Task: estimate the ML-r²SCAN result for Sr6Mg3ScO7F7 [I4/mmm].
Answer: electron polaron binding 218 meV